Provenance: each value below was estimated by a machine-learned model emulating the named method, and none was calculated or measured. Some random noise has been added.

Using estimated r2SCAN, we find that the dopant segregation energy for Nb at an interstitial site where dizirconium silicide meets silicon(111) (remark: an idealized interface) is -1.8 eV.
The predicted interfacial segregation energy (energy at the preferred interface site, taking the semiconductor interior as zero) for a substitutional As atom located at the silicon(111)/BeAu (relaxed from COD 1510595) boundary (remark: an idealized interface), using estimated r2SCAN, is -0.5 eV.
Estimated HSE06 | the Al adatom and a single W atom replacing Mo side by side in molybdenum disulfide monolayer | neutral binding energy (referenced to the two isolated neutral defects, positive if pairing is favoured) | 1.8 eV
Note on the Sb–F complex (SbO–FO) in corundum (Al2O3): binding energy of the complex (neutral defects, > 0 is attractive) with estimated HSE06 is about 4.3 eV.
Within estimated r2SCAN, the segregation energy (best interface site versus semiconductor bulk, negative values favour pile-up) for substitutional Si at the plane of contact between C₄₉-TiSi₂ (C49) and germanium(110) (remark: an idealized interface) comes to about -0.5 eV.
Estimated interstitial detachment energy (cost of moving the added interstitial far from the cluster, all species neutral) for an extra Mn atom between lattice sites added to a vacancy whose nearest neighbours include four Mg in diamond-cubic germanium (#227) (estimated HSE06): 2.6 eV.
The work of separation after relaxation that estimated r2SCAN+rVV10 assigns to yttrium orthovanadate (100) coated with bismuth(0001), with 9.7 atoms/nm² of C at the boundary (remark: this method failed a lab check: a work of adhesion's change between two substrates) is 0.39 J m-2.
[estimated r2SCAN] The segregation energy (dopant energy at the best interface site minus that inside the semiconductor) for interstitial Nb at the interface that Si₃Ge(001) forms with amorphous hafnium oxide (remark: an idealized interface; a learned potential made the glass) is about -0.88 eV.
Note that the estimated HSE06 Eb (energy released on pairing) for neutral pair from neutral constituents for Zn on B's site next to interstitial B in BN (F-43m) is 4.4 eV.
The estimated HSE06 result for the E_bind for neutral defects (positive if bound) of the (Zn(Si)–Pt(Si)) defect complex in diamond cubic elemental silicon is 0.8 eV.
Estimated HSE06 puts the binding energy (neutral defects, positive = bound) for a vacancy of In next to interstitial Cr in CuAu-I ordered InGaAs2 (P-4m2, an ordered alloy) at about 3.5 eV.
With exchange and correlation described by estimated HSE06, the defect-pair binding energy for the Si_S substitutional defect in the first coordination shell of an extra Ni atom on the monolayer in tungsten disulfide monolayer (remark: all defects neutral) is 2.5 eV.
The predicted binding energy of the added interstitial for the defect in diamond cubic Si (Fd-3m) made by adding a single Li interstitial to the B4V cluster (remark: all defects neutral), using estimated HSE06, is about 1.97 eV.
Within the estimated r2SCAN approximation, the segregation energy per atom (most stable interface position minus a position inside the semiconductor) for substitutional As on the Si site located at the silicon(110)/trinickel boride (relaxed from COD 8102955) boundary (remark: an idealized interface) takes the value about -0.4 eV.
